Surrogate-model predictions

{"compound": "wurtzite AlN", "space_group": "P63mc", "system": "La on Al's site next to Mn on Al's site", "method": "ML-HSE06", "pair binding energy (isolated defects minus complex) for neutral pair from neutral constituents [eV]": 0.36}
{"compound": "o-HfO2", "space_group": "Pca21", "system": "complex of boron substituting for hafnium and tantalum substituting for hafnium", "method": "ML-predicted HSE06", "remark": "shallow levels aren't counted", "(1-/0) CTL above the VBM [eV]": 4.92}
{"compound": "β-Ga2O3", "space_group": "C2/m", "system": "interstitial Cu next to interstitial Mn", "method": "ML-HSE06", "pair binding energy (isolated defects minus complex) for EF = Ev + Eg/2 [eV]": -0.41}
{"compound": "wurtzite ZnO", "space_group": "P63mc", "system": "Ga on O's site next to Re on Zn's site", "method": "ML-HSE06", "pair binding energy (isolated defects minus complex) for neutral pair from neutral constituents [eV]": 3.13}
{"compound": "Si2N2O", "space_group": "Cmc21", "system": "complex of arsenic substituting for nitrogen and indium substituting for silicon", "method": "ML-predicted HSE06", "remark": "shallow levels aren't counted", "(0/1+) CTL above the VBM [eV]": 1.51}
{"compound": "alpha-quartz SiO2", "system": "complex of silver substituting for silicon and beryllium substituting for silicon", "method": "ML-HSE06", "pair binding energy (isolated defects minus complex) for Ag_Si^{0} + Be_Si^{0} ⇌ (Ag_Si-Be_Si)^{0} [eV]": 2.46}
{"compound": "bixbyite In2O3", "space_group": "Ia-3", "system": "complex of carbon substituting for indium and nitrogen substituting for oxygen", "method": "surrogate HSE06", "pair binding energy (isolated defects minus complex) for neutral pair from neutral constituents [eV]": 2.2}
{"compound": "monoclinic ZrO2", "system": "As_i diffusion, q=+3", "method": "ML-predicted r²SCAN", "migration barrier [eV]": 3.05}
{"compound": "beta-Si3N4", "system": "complex of carbon substituting for silicon and a chromium interstitial", "method": "ML-predicted HSE06", "remark": "shallow levels aren't counted", "(3-/2-) CTL above the VBM [eV]": 5.09}
{"compound": "diamond cubic Si", "space_group": "Fd-3m", "system": "Bi on Si's site next to interstitial Co", "method": "ML-estimated HSE06", "pair binding energy (isolated defects minus complex) for Bi_Si^{1+} + Co_i^{0} ⇌ (Bi_Si-Co_i)^{1+} [eV]": -0.03}
{"compound": "alpha-Al2O3", "space_group": "R-3c", "system": "Fe on Al's site next to interstitial Be", "method": "ML-HSE06", "pair binding energy (isolated defects minus complex) for Fe_Al^{0} + Be_i^{2+} ⇌ (Fe_Al-Be_i)^{2+} [eV]": 0.16}
{"compound": "wurtzite GaN", "system": "complex of phosphorus substituting for gallium and silicon substituting for gallium", "method": "ML-predicted HSE06", "pair binding energy (isolated defects minus complex) for neutral pair from neutral constituents [eV]": 0.33}
{"compound": "fluorite-type CaF2", "system": "S_i diffusion, q=-2", "method": "ML-HSE06", "migration barrier [eV]": 1.14}
{"compound": "4H-SiC", "system": "complex of titanium substituting for silicon and titanium substituting for silicon", "method": "ML-predicted HSE06", "pair binding energy (isolated defects minus complex) for Ti_Si^{1-} + Ti_Si^{0} ⇌ (Ti_Si-Ti_Si)^{1-} [eV]": 0.28}
{"compound": "wurtzite BeO", "system": "complex of iron substituting for beryllium and gallium substituting for beryllium", "method": "surrogate HSE06", "pair binding energy (isolated defects minus complex) for Fe_Be^{1-} + Ga_Be^{1-} ⇌ (Fe_Be-Ga_Be)^{2-} [eV]": 0.49}
{"compound": "zinc blende ZnTe", "system": "Vac_Zn-mediated Sr_Zn diffusion, q=-2", "method": "ML-estimated HSE06", "migration barrier [eV]": 1.63}
{"compound": "ordered ferroelectric HfZrO4", "system": "Mn_i diffusion, q=+1", "method": "estimated r²SCAN", "migration barrier [eV]": 2.09}
{"compound": "antiferrodistortive SrTiO3", "system": "complex of phosphorus substituting for titanium and scandium substituting for titanium", "method": "ML-estimated HSE06", "remark": "shallow levels aren't counted", "(2-/0) CTL above the VBM [eV]": 3.33}